Approximate values from a learned model for possibly hypothetical materials:

GaSb0.6875As0.3125/In0.3125Al0.5625Ga0.125As0.4375Sb0.5625 interface, strained to InP (110) by ML-HSE06 + SOC (remark: this method failed a lab check) => VBO (first layer − the second layer) 0.26 eV
V2H in contact with diamond(111) by ML-r²SCAN => interface energy per unit area 2.53 J m⁻²
V3Sn in contact with AlN(000-1) by ML-r2SCAN with HSE06 band edges (remark: this method failed a lab check) => electron barrier height 2.05 eV
Ti5Si3(10−10)/W(110) interface by ML-r2SCAN+rVV10 (remark: this method failed a lab check) => work of separation 4.90 J m⁻²